compound & symmetry & system & functional & remark & result \\
\hline
a-Hf$_{0.64}$Ti$_{0.22}$Ta$_{0.14}$O$_{2.07}$ & - & - & ML-r2SCAN with HSE06's shift & a learned potential made the glass; this method failed a lab check & estimated Tauc gap 4.4 eV \\
Ra2InPaO6 & Fm-3m & interstitial H & ML-r2SCAN with HSE06 band edges & further charges may be stable & (+/0) level relative to the valence band maximum 3.6 eV \\
monoclinic elemental bismuth & C2/m & Sb as a dilute alloying solute & ML-r2SCAN+rVV10 & - & ΔH$_{sol}$ (elemental solute reference) 0.1 eV \\
tetragonal Rh-Ir compound Rh$_7$Ir & I4/mmm & (3 1 4) surface & ML-r²SCAN & - & E$_{vac}$ − E$_F$ 5.0 eV \\